Learned estimates of DFT results for materials that may not exist

With ML-r2SCAN+rVV10, we obtain for glassy As23P8Sb23Se46 (remark: a learned potential made the glass) a modulus of elasticity in tension of 20 GPa.
Calculations on NiB on Si(001), with In segregated at the interface with ML-r²SCAN yield an interface energy of 0.7 J m⁻².
With ML-r²SCAN, we obtain for orthorhombic lithium strontium orthosilicate (#31) an effective hole mass of 4 mₑ.
Calculations on the BaWO4(001) (scheelite structure)–NiAl(110) interface with ML-r2SCAN+rVV10 with HSE06 band edges yield an electron barrier height of 1.8 eV.
With ML-r²SCAN, we obtain for triclinic Mg4Si3HgTeAs10 (#1) a modulus of elasticity in shear of 26 GPa.
With ML-r2SCAN+U+rVV10, we obtain for rhombohedral sodium nickel chloride (Na2Ni3Cl8) (#166) an effective hole mass of 3 mₑ.
With ML-r²SCAN, we obtain for a neutral vacant Ag site (Va_Ag) in orthorhombic barium silver silicide (Ba2AgSi3) (#69) (Ag-rich limit) a defect formation energy of 1.0 eV.
With ML-r2SCAN+rVV10, we obtain for RbK3Br4 (Cmmm) a predicted energy band gap of 5.0 eV.
With ML-HSE06, we obtain for the (001) surface of Ge2SeS (P21/m) (from the bulk band edges) an ionisation energy of 5.0 eV.
Calculations on substitutional Sr on the Ru site (Sr_Ru) in monoclinic barium ruthenium trioxide (#15) (in the growth limit that most favours this defect) with ML-r2SCAN with HSE06 band edges (remark: further charges may be stable) yield a defect formation energy at mid-gap of 3.1 eV.
With ML-r2SCAN+rVV10 with HSE06 band edges, we obtain for monolayer Bi2Se3 on NiTe2 (remark: this method failed a lab check) an electron barrier height of -0.6 eV.
With ML-r²SCAN, we obtain for a Mg3Ti/HfO2 stack, with 7 interfacial O atoms per nm² (remark: a learned potential made the glass) an unrelaxed Wad of 3.2 J m⁻².
With an ML model of the study of adsorption in HSE06+D4 (starting from r2SCAN's structures), we obtain for a (10-10)-oriented surface of trigonal titanium zirconium nitride (Ti5ZrN6) (#157) a ΔE_ads(CO) at the HSE06-D4 level of -1.6 eV.
Calculations on the (001) surface of BaLaNaTe3 (Pnma) (from the bulk band edges) with ML-r²SCAN yield an ionisation energy of 4.0 eV.
With ML-r²SCAN, we obtain for trigonal La-Fe-Co-Rh compound La2Fe16Co3Rh3 (#156) an average linear thermal expansion coefficient at room temperature of 11 10⁻⁶/K.
Calculations on a B0.9Ta0.1O1.6/GaN stack with ML-r2SCAN with hybrid band edges (remark: a learned potential made the glass; this method failed a lab check) yield a conduction band offset (CBO, barrier for electrons) of 3.4 eV.
With ML-GGA-PBEsol, we obtain for the (111) surface of La2Hf2TaGe3 (Cmcm) a work function of 3.4 eV.
Calculations on the triclinic HfZr2W3S10O5(11-2) surface (#2) with ML-RPBE yield an E_ads(H) from RPBE of 0.0 eV.
With ML-r2SCAN+U, we obtain for triclinic K3Li2Ni3Ga4O12 (#2) a modulus of elasticity in shear of 36 GPa.
With ML-r²SCAN, we obtain for orthorhombic Ta-Ru-Au compound Ta2RuAu (#25) a modulus of elasticity in shear of 74 GPa.
With ML-r2SCAN+rVV10, we obtain for triclinic platinum vanadium sulfide (PtV2S6) (#2) (evaluated at temperature T = 300 K) an isotope-pure lattice thermal conductivity (LTC) of 10 W/m·K.
Calculations on monoclinic CrTiBSe4 (#8) with ML-r²SCAN yield a modulus of elasticity in shear of 36 GPa.
With an ML model of a dielectric-dependent hybrid + spin-orbit coupling, we obtain for β-In0.25Ga1.75O3/β-Al0.25In0.5Ga1.25O3 on β-Al0.75In0.5Ga0.75O3(−201) (remark: this method failed a lab check) a valence-band edge of β-In0.25Ga1.75O3 above that of β-Al0.25In0.5Ga1.25O3 of -0.2 eV.
Calculations on tetragonal Nb-Ni-Cu compound NbNi9Cu2 (#123) with ML-r²SCAN yield a heat of formation of -0.1 eV atom⁻¹.